Rough figures, taken from calculations and perturbed at random

crystal & space group & case & method & remark & result \\
\hline
3C-SiC & F-43m & P_Si substitutional defect immediately neighbouring one C atom in place of a host Si atom & approximate HSE06 & - & stabilization energy of the pair in C_Si(0) + P_Si(+1) → C_Si–P_Si(+1) 0.2 eV \\
α-Al2O3 & R-3c & La_Al-Mg_Al complex & approximate HSE06 & the host may rearrange around La_Al–Mg_Al(+1) & binding energy (positive if they attract) (La_Al(+1) + Mg_Al(0) → La_Al–Mg_Al(+1)) 1.01 eV \\